Machine-learning estimates, not calculations

| Compound | Functional | Work of separation per unit area [J m⁻²] |
|---|---|---|
| CuI(10-10) (P63mc)/GeS2(001) (P21/c) | ML-estimated r²SCAN+rVV10 | 0.2 |